Surrogate-model predictions

CrB (021) deposited on YPO<sub>4</sub> (110)
functional: estimated r2SCAN+rVV10
remark: this method failed a lab check: work of separation
interfacial work of separation: 1.53 J m⁻²

BaSe<sub>3</sub> (001) deposited on WO<sub>3</sub> (001)
functional: estimated r2SCAN+rVV10
interfacial work of separation: 0.65 J m⁻²

Al3Sc(111) on TeO2(101) (paratellurite structure)
functional: estimated r2SCAN+rVV10
remark: this method failed a lab check: a work of adhesion's change between two substrates
interfacial work of separation: 2.15 J m⁻²

Fm-3m Co(111) on P-3m1 MgI2(01-11)
functional: estimated r2SCAN+rVV10
remark: this method failed a lab check: work of separation
interfacial work of separation: 0.86 J m⁻²

Cmcm NiB(010) on P63/mmc MoTe2(0001)
functional: estimated r2SCAN+rVV10
remark: this method failed a lab check: work of separation
interfacial work of separation: 0.97 J m⁻²

R-3 ZnPtF6(12-32) on P-4m2 InGaSb2(001) [zincblende (100)]
functional: estimated r2SCAN+rVV10
interfacial work of separation: 0.98 J m⁻²

BaTiF<sub>6</sub> (10-10) deposited on hexagonal CdSe (11-20)
functional: estimated r2SCAN+rVV10
interfacial work of separation: 0.3 J m⁻²

In (101) deposited on CdF<sub>2</sub> (111)
functional: estimated r2SCAN+rVV10
remark: this method failed a lab check: work of separation
interfacial work of separation: 0.52 J m⁻²

PtIn<sub>2</sub> (111) deposited on Al<sub>5</sub>C<sub>3</sub>N (0001)
functional: estimated r2SCAN+rVV10
remark: this method failed a lab check: work of separation
interfacial work of separation: 0.68 J m⁻²

AgAlTe<sub>2</sub> (103) deposited on Li<sub>2</sub>O (111)
functional: estimated r2SCAN+rVV10
interfacial work of separation: 0.27 J m⁻²

PtSi (011) deposited on cubic GeTe (111)
functional: estimated r2SCAN+rVV10
remark: this method failed a lab check: work of separation
interfacial work of separation: 0.93 J m⁻²

LaRh<sub>2</sub> (110) deposited on GaO<sub>2</sub>H (100)
functional: estimated r2SCAN+rVV10
remark: this method failed a lab check: work of separation
interfacial work of separation: 1.1 J m⁻²

P-43m Cu3TaSe4(110) on F-43m BeTe(110)
functional: estimated r2SCAN+rVV10
interfacial work of separation: 0.62 J m⁻²

R3m NiS(11-20) on R-3m SrCN2(01-12)
functional: estimated r2SCAN+rVV10
remark: this method failed a lab check: work of separation
interfacial work of separation: 0.75 J m⁻²

Ti-terminated Ti<sub>5</sub>Si<sub>3</sub> (0001) with a CuPd (110) overlayer
functional: estimated r2SCAN+rVV10
remark: this method has passed no lab check, and failed one on pairs that react
interfacial work of separation: 3.97 J m⁻²

P213 CoSi(100) on Fm-3m GeTe(110)
functional: estimated r2SCAN+rVV10
remark: this method failed a lab check: work of separation
interfacial work of separation: 1.58 J m⁻²